Q: What does ML-r2SCAN with HSE06's shift give for amorphous (ZrO2)0.611(Al2O3)0.271(Ta2O5)0.118 (remark: a learned potential made the glass; this method failed a lab check)?
A: The predicted band gap energy by the Tauc method is 5.1 eV.

Task: estimate the ML-r2SCAN with HSE06 band edges result for Y on Hg's site in Cu2HgIn2S5 (Cm) (remark: further charges may be stable).
Answer: (1+/0) thermodynamic transition level above the valence band edge 0.7 eV

Q: What does ML-r2SCAN give for a-Al<sub>0.82</sub>Ge<sub>0.18</sub>O<sub>1.59</sub> (remark: a learned potential made the glass)?
A: The zero-frequency dielectric constant is 9.

Q: What does ML-r2SCAN give for NiSeZr (F-43m, no. 216)?
A: The optical dielectric constant calculated with r2SCAN is 23.

Task: estimate the ML-HSE06 + spin-orbit coupling result for the junction between In<sub>0.0625</sub>Al<sub>0.9375</sub>As<sub>0.25</sub>Sb<sub>0.75</sub> and In<sub>0.375</sub>Al<sub>0.625</sub>As<sub>0.75</sub>P<sub>0.25</sub> grown on InP(001) (remark: this method failed a lab check).
Answer: hole barrier from In<sub>0.0625</sub>Al<sub>0.9375</sub>As<sub>0.25</sub>Sb<sub>0.75</sub> into In<sub>0.375</sub>Al<sub>0.625</sub>As<sub>0.75</sub>P<sub>0.25</sub> 0.7 eV

Task: estimate the ML-r2SCAN+rVV10 result for F<sub>6</sub>H<sub>3</sub>O<sub>4</sub>SbSe (R3m, no. 160).
Answer: m<sub>e</sub>* 1.1 mₑ

Q: What does ML-r2SCAN+rVV10 give for a-Sr<sub>0.7</sub>La<sub>0.3</sub>O<sub>1.15</sub> (remark: a learned potential made the glass)?
A: The ΔE<sub>form</sub> is -3.1 eV per atom.

Q: What does ML-r2SCAN+rVV10 give for Au(111) deposited on Zr-terminated CaZrO<sub>3</sub>(010) (remark: this method failed a lab check)?
A: The ideal work of separation is 1.0 J/m2.